Every entry in this file is a machine-learned estimate of what the listed functional would return, not a calculated or measured result. Some random noise has been added.

For reference, the ML-estimated hybrid DFT (HSE06) overall cluster binding energy (all species neutral, positive when more stable than the fully separated parts) for a complex of one vacancy and one Bi and three P on adjoining lattice sites in diamond cubic Si (Fd-3m) is 7.3 eV.
The short answer is that the ML-estimated hybrid DFT (HSE06) neutral-interstitial binding energy for the complex formed when the Fe interstitial joins the Ga2V complex in diamond-cubic germanium (Fd-3m, cubic) is about 3.3 eV.
With ML-estimated hybrid DFT (HSE06), the E_bind for neutral defects (positive if bound) for P on Si's site next to interstitial B in zinc-blende SiGe (F-43m, an ordered alloy) is 1.1 eV.
The total vacancy-dopant binding energy that ML-estimated hybrid DFT (HSE06) assigns to a complex of one vacancy and two Zn and two P on adjoining lattice sites in diamond cubic Si (Fd-3m, #227) (remark: all defects neutral) is 6.90 eV.
The ML-estimated hybrid DFT (HSE06) functional places the binding energy (energy cost of separating the pair) for neutral defects for a Cu_i-Cr_Si pair in zinc-blende SiGe (#216, ordered alloy) at 2.2 eV.
Checked the ML-estimated hybrid DFT (HSE06) total vacancy-dopant binding energy for a cluster of two Ge and one N substituted next to a vacancy in diamond cubic Si (Fd-3m) (remark: all defects neutral) and got about 3.3 eV.
With the ML-estimated hybrid DFT (HSE06) functional, the binding energy (positive if they attract) (between neutral defects) for B_Si-La_Ge in zincblende Si₀.₅Ge₀.₅ (F4̄3m, No. 216, an ordered alloy) works out to 0.7 eV.
With exchange and correlation described by ML-estimated hybrid DFT (HSE06), the interstitial trapping energy (energy before capture minus energy after, neutral charge states throughout) for interstitial B held at a vacant site bordered by three As in substitutional positions in Ge is 3.6 eV.
This section concerns the C interstitial attached to a vacancy with four As on neighbouring lattice sites in Si-I (remark: all defects neutral), whose interstitial-to-cluster binding energy in ML-estimated hybrid DFT (HSE06) is about -0.29 eV.
For a defect pair of a substitutional Cl atom and the Pd interstitial in germanium, we find the ML-estimated hybrid DFT (HSE06) complex binding energy for neutral defects (> 0 is attractive) to be 1.8 eV.
Checked the ML-estimated hybrid DFT (HSE06) binding energy of the complex (neutral pair from neutral constituents, isolated defects minus complex) for P on Ge's site next to interstitial C in zinc-blende SiGe (F-43m, an ordered alloy) and got about 1.74 eV.
